Estimated by a model fitted to DFT

{"formula": "diamond-cubic C", "case": "migration of the B interstitial, 2- charge state", "xc": "ML-estimated r²SCAN", "migration barrier [eV]": 2.67}
{"formula": "4H-SiC", "case": "migration of the Fe interstitial, 3+ charge state", "xc": "estimated r²SCAN", "migration barrier [eV]": 2.82}